# Surrogate-model predictions

We ran ML-r2SCAN on Mn₂PtAl (No. 63) and found that its unscreened plasma frequency is 3.30 eV.
When InGaSb (18.75% In)/In₀.₂₅Al₀.₂₅Ga₀.₅As₀.₂₅Sb₀.₇₅ grown on GaSb(001) is calculated with ML-HSE06+SOC (remark: this method failed a lab check), the VBO (In₀.₁₈₇₅Ga₀.₈₁₂₅Sb − In₀.₂₅Al₀.₂₅Ga₀.₅As₀.₂₅Sb₀.₇₅) is 0.26 eV.
We ran ML-PBEsol on the (101̄2) surface plane of Pd₄InSb (No. 156) and found that its E_surf is 1.18 J m⁻².
We ran ML-r2SCAN+rVV10 on face-centered cubic Al(111) covered by orthorhombic CuSe₂(010) (remark: this method failed a lab check) and found that its W_sep is 1.53 J m⁻².